Surrogate-model predictions

{"compound": "monoclinic HfO2", "space_group": "P21/c, no. 14", "system": "Zr–H defect pair (Zr_Hf–H_i)", "method": "ML-predicted HSE06 hybrid DFT", "Eb (EF at midgap, energy cost of separating the pair) [eV]": 0.01}